Q: What does ML-r²SCAN+rVV10 with HSE06 band edges give for Pm-3m ScF3(100) on Pm-3m BaTiO3(110)?
A: The ΔEc (ScF3 relative to BaTiO3) is 2.30 eV.

Q: What does ML-r²SCAN+rVV10 with HSE06 band edges give for InSe(0001) (R3m) covered by GdInO3(10-10) (P6_3cm) (remark: 4f levels left out)?
A: The ΔEc (GdInO3 relative to InSe) is 1.88 eV.

Task: estimate the ML-r²SCAN+rVV10 with HSE06 band edges result for Gd3Ga5O12(110) (Ia-3d) covered by HfPdSn(110) (F-43m) (remark: 4f levels left out).
Answer: ΔEc (HfPdSn relative to Gd3Ga5O12) -0.96 eV

Task: estimate the ML-r²SCAN+rVV10 with HSE06 band edges result for ZnS(10-10) (P6_3mc) [4H polytype] covered by KCl(100) (Fm-3m).
Answer: ΔEc (KCl relative to ZnS) 1.32 eV

Task: estimate the ML-r²SCAN+rVV10 with HSE06 band edges result for SnSe(100) (Pnma) covered by In2Se3(10-10) (P6_1).
Answer: ΔEc (In2Se3 relative to SnSe) -0.18 eV

Q: What does ML-r²SCAN+rVV10 with HSE06 band edges give for Fm-3m CdF2(110) on Pa-3 FeS2(100)?
A: The ΔEc (CdF2 relative to FeS2) is 0.11 eV.

Task: estimate the ML-r²SCAN+rVV10 with HSE06 band edges result for TlCl(100) (Pm-3m) covered by Cs2Se3(010) (Cmc2_1).
Answer: ΔEc (Cs2Se3 relative to TlCl) 0.09 eV

Q: What does ML-r²SCAN+rVV10 with HSE06 band edges give for TiO2(110) (P4_2/mnm) covered by HgF2(100) (Fm-3m)?
A: The ΔEc (HgF2 relative to TiO2) is -1.85 eV.

Task: estimate the ML-r²SCAN+rVV10 with HSE06 band edges result for R-3m RbSmO2(10-14) on Fd-3m Si(100) (remark: 4f levels left out).
Answer: ΔEc (RbSmO2 relative to Si) 0.80 eV

Task: estimate the ML-r²SCAN+rVV10 with HSE06 band edges result for FeSi(100) (P2_13) covered by MgGeP2(001) (I-42d), coincidence cell 2.
Answer: ΔEc (MgGeP2 relative to FeSi) 0.53 eV

Q: What does ML-r²SCAN+rVV10 with HSE06 band edges give for Th3P4(110) (I-43d) covered by BN(0001) (P6_3/mmc)?
A: The ΔEc (BN relative to Th3P4) is 2.66 eV.

Task: estimate the ML-r²SCAN+rVV10 with HSE06 band edges result for Mg2Ge(110) (Fm-3m) covered by Li2Te(110) (Fm-3m).
Answer: ΔEc (Li2Te relative to Mg2Ge) 0.72 eV

Task: estimate the ML-r²SCAN+rVV10 with HSE06 band edges result for R-3m Bi2Se3(0001) on P63mc PbI2(0001) [4H polytype].
Answer: ΔEc (Bi2Se3 relative to PbI2) -1.25 eV

Task: estimate the ML-r²SCAN+rVV10 with HSE06 band edges result for InP(111)B (F-43m) covered by MgI2(0001) (P-3m1), coincidence cell 2.
Answer: ΔEc (MgI2 relative to InP) 0.44 eV

Task: estimate the ML-r²SCAN+rVV10 with HSE06 band edges result for SiC(110) (F-43m) covered by BaSiO3(001) (P2_12_12_1).
Answer: ΔEc (BaSiO3 relative to SiC) 1.33 eV

Task: estimate the ML-r²SCAN+rVV10 with HSE06 band edges result for Fd-3m Ge(110) on P63mc ZnO(11-20).
Answer: ΔEc (Ge relative to ZnO) 0.61 eV

Q: What does ML-r²SCAN+rVV10 with HSE06 band edges give for R-3 BiI3(01-12) on Fm-3m ScN(100)?
A: The ΔEc (BiI3 relative to ScN) is -0.60 eV.

Q: What does ML-r²SCAN+rVV10 with HSE06 band edges give for F-43m GaN(110) on Ia-3 Sc2O3(100), fit 2?
A: The ΔEc (GaN relative to Sc2O3) is -1.30 eV.

Q: What does ML-r²SCAN+rVV10 with HSE06 band edges give for MgF2(110) (P4_2/mnm) covered by Ba2PbO4(001) (I4/mmm)?
A: The ΔEc (Ba2PbO4 relative to MgF2) is -2.62 eV.

Task: estimate the ML-r²SCAN+rVV10 with HSE06 band edges result for BaO2(001) (I4/mmm) covered by Li3N(10-10) (P6/mmm).
Answer: ΔEc (Li3N relative to BaO2) 0.34 eV

Task: estimate the ML-r²SCAN+rVV10 with HSE06 band edges result for Fm-3m NaF(100) on Cmc21 Bi2SiO5(100).
Answer: ΔEc (NaF relative to Bi2SiO5) 2.87 eV

Q: What does ML-r²SCAN+rVV10 with HSE06 band edges give for KI(100) (Fm-3m) covered by Mg2GeO4(110) (Fd-3m), coincidence cell 2?
A: The ΔEc (Mg2GeO4 relative to KI) is -0.99 eV.

Q: What does ML-r²SCAN+rVV10 with HSE06 band edges give for Ta3N5(001) (Cmcm) covered by Sn2S3(001) (Pnma)?
A: The ΔEc (Sn2S3 relative to Ta3N5) is -0.87 eV.

Task: estimate the ML-r²SCAN+rVV10 with HSE06 band edges result for GaN(10-10) (P6_3mc) covered by Ga2Te5(121) (I4/m).
Answer: ΔEc (Ga2Te5 relative to GaN) -0.49 eV